Task: estimate the ML-r2SCAN+U+rVV10 and HSE06 result for Mn<sub>2</sub>Cs<sub>3</sub>Cl<sub>7</sub> [I4/mmm].
Answer: electronic permittivity 2.86